Machine-learning estimates, not calculations

Compound	Theory	Remark	Work of interfacial separation [J/m2]
Pn-3m Cu2O(110) on Pm-3m CsBr(110)	ML-r²SCAN+rVV10	-	1.08
P63/mmc C(0001) on P-3m1 SrMg2Sb2(0001)	ML-r²SCAN+rVV10	this method failed a lab check: work of separation	0.27
1T-PtTe2(0001)/CaFe2O4-type SrY2O4(001) stack	ML-r²SCAN+rVV10	this method failed a lab check: work of separation	0.53
stannite-type Ag2ZnSnS4(001)/cubic NaCl(100) stack	ML-r²SCAN+rVV10	-	0.42
trigonal SrZn2P2(0001)/zircon-type CaCrO4(101) stack	ML-r²SCAN+rVV10	-	0.67
ilmenite-type CaSnO3(0001)/monoclinic ZrSe3(001) stack	ML-r²SCAN+rVV10	-	0.42
tetragonal Sn(110)/hexagonal Ta4AlC3(0001) stack	ML-r²SCAN+rVV10	-	3.06
rutile-type IrO2(110)/orthorhombic PtGe2(101) stack	ML-r²SCAN+rVV10	-	2.16